compound  space group  method  remark  predicted Eg [eV]
trigonal Tm2O2Se  P-3m1  ML-r2SCAN  4f levels left out  2.56
orthorhombic Sc3B4  Immm  ML-PBEsol  -  0.00
Ca3RhCu  Pmmn  ML-r2SCAN  -  0.00
PdCu2Te  I4/mmm  ML-r2SCAN  -  0.00
orthorhombic ZnTa2O5  Cmcm  ML-r2SCAN  -  0.00
monoclinic In2Hf3O9  C2  ML-r2SCAN  -  3.40
Pd7Sr12  Cm  ML-r2SCAN  -  0.00
CeThSi6O16  Cm  ML-r2SCAN  -  1.93
orthorhombic Cd2Ga2O5  Pbca  ML-r2SCAN  -  1.52
tetragonal SrCa3Al36Ni4  P4mm  ML-r2SCAN  -  0.00
tetragonal Mg3Ni4Si  I4/mmm  ML-r2SCAN  -  0.00
Ba2Mn3BeAs6  Pm  ML-r2SCAN  -  0.00